# Surrogate-model predictions for materials that may not exist

| Compound | Space group | System | Theory | Result |
|---|---|---|---|---|
| Hf2BSb | P63/mmc | (0001) surface | ML-r²SCAN | adsorption energy E_ads of O at the r2SCAN level -3.20 eV |
| Rb3Er3H24Ir4 | Fm-3m | - | ML-r²SCAN | hole effective mass mp* 10.4 m0 |